# Output of a DFT surrogate for possibly hypothetical materials (not first-principles results)

| Crystal | Symmetry | Theory | Hole DOS mass mdh [m₀] |
|---|---|---|---|
| Fr2NaRhCl6 | Fm-3m | ML-r2SCAN+rVV10 | 15.2 |
| cobalt fluoride | Pbca, No. 61 | ML-r2SCAN meta-GGA | 17.3 |